All results below come from a machine-learned surrogate that estimates what the named method would give; none is a calculation or measurement. Some random noise has been added.

For a single Nb atom replacing Si with a single Zr atom replacing Si as its nearest neighbour in SiGe, ordered as zinc blende (the real alloy is random), the defect-pair binding energy (all species neutral, positive for attraction) at the estimated HSE06 level of theory is about 0.1 eV.
Method: estimated HSE06; property: stepwise interstitial binding energy; structure: a dopant-vacancy complex of composition In4V in Si (Fd-3m) with an interstitial H atom attached (remark: all defects neutral); value: 1.5 eV.
For a system consisting of Ge containing interstitial W and Pd on the Ge sublattice as nearest neighbours, the estimated HSE06 pair binding energy (neutral charge states, negative if unbound) is 2.0 eV.
If you need the neutral complex binding energy for an extra Al atom between lattice sites paired with Sc occupying one Ge site at nearest-neighbour distance in SiGe (F-43m), estimated HSE06 gives 3.8 eV.
For Ga occupying one Si site directly beside Co substituting for Si in SiGe, ordered as zinc blende (the real alloy is random), the defect binding energy (pair and separate parts all uncharged, positive means bound) at the estimated HSE06 level of theory is about 0.0 eV.
Using estimated HSE06, we find that the neutral-state binding energy for H at an interstitial site in the first coordination shell of an extra Zr atom between lattice sites in SiGe (F-43m) is about 1.8 eV.
The value we adopt for the estimated HSE06 binding energy (drop in energy from two distant neutral defects to one neutral pair) of the nearest-neighbour pair of one Pt atom in place of a host Si atom and a single Co interstitial in SiGe, ordered as zinc blende (the real alloy is random) is 1.5 eV.
Using estimated HSE06, we find that the cumulative binding energy for the vacancy-dopant cluster BGeV in Si (Fd-3m) (remark: all defects neutral) is about 1.4 eV.
When substitutional W as a nearest neighbour of an interstitial Nb atom in Ge (Fd-3m) is treated with estimated HSE06, the neutral-state binding energy is about 2.1 eV.
Within the estimated HSE06 approximation, the binding energy for the 1NN complex of substitutional S on the Ge site with an interstitial S atom in germanium (remark: all defects neutral) takes the value about 1.4 eV.
Property: association energy (energy released on pairing, with all species neutral); system: the 1NN complex of the Mn interstitial with Pd at a site normally held by Ge in SiGe, ordered as zinc blende (the real alloy is random); estimated HSE06 value: 2.2 eV.
At the estimated HSE06 level, the interstitial detachment energy (cost of moving the added interstitial far from the cluster, all species neutral) for an interstitial Li atom held at a vacant site bordered by three Sb in substitutional positions in Ge (Fd-3m) is 0.96 eV.
Modelling Ge containing Sn at a site normally held by Ge and the Zr interstitial as nearest neighbours with estimated HSE06, one finds that the binding energy (neutral pair relative to its separate neutral parts, positive if bound) is 0.12 eV.
The value we adopt for the estimated HSE06 binding energy (drop in energy from two distant neutral defects to one neutral pair) of the first-neighbour pair formed by the B_Ge substitutional defect and the Br-on-Si substitution in SiGe (F-43m) is 1.6 eV.
Entry for Ag at a site normally held by Si in the first coordination shell of a single Ru atom replacing Si in SiGe: estimated HSE06 binding energy (cost of moving the two defects far apart, all species neutral) = 0.63 eV.
We consider one H atom in an interstitial position attached to a monovacancy with one Si substituted in its first shell in Ge, for which the estimated HSE06 sequential binding energy (energy with which the preformed neutral cluster holds one further neutral interstitial) is 2.60 eV.
We consider the Sc interstitial and Cd at a site normally held by Ge on neighbouring sites in SiGe (F-43m), for which the estimated HSE06 defect binding energy (pair and separate parts all uncharged, positive means bound) is 2.0 eV.
In the case of a complex of one vacancy and two Al and one Ge on adjoining lattice sites in Si (Fd-3m), the total association energy (energy released when the vacancy and all dopants come together, all species neutral) from estimated HSE06 is about 3.3 eV.
